Estimates from a network trained on simulations for known or invented materials (not calculations)

## amorphous arsenic-tellurium-selenium (6 at.% As, 5 at.% Te and 89 at.% Se)
ML-r2SCAN+rVV10 results
remark: a learned potential made the glass
Young's modulus: 12.2 GPa

## a-Hf-Zr-Sr-O (cation ratio Hf:Zr:Sr = 49:40:11)
ML-r2SCAN+rVV10 results
remark: a learned potential made the glass
Young's modulus: 129 GPa